# Estimates from a network trained on simulations for known or invented materials (not first-principles results)

[ML-r2SCAN] InMg2PN4 (Pmn21, No. 31), (110) surface, from the bulk band edges: ionization energy = 4.41 eV
[ML-HSE06] radium cadmium molybdenum oxide (Ra2CdMoO6) (Fm-3m, No. 225), (110) surface, from the bulk band edges: ionization energy = 6.74 eV
[ML-HSE06] cadmium titanium nitride (CdTiN2) (Pna21, No. 33), (010) surface, from the bulk band edges: ionization energy = 5.32 eV
[ML-r2SCAN] ZnSiAs2 (I-42d, No. 122), (110) surface, from the bulk band edges: ionization energy = 5.19 eV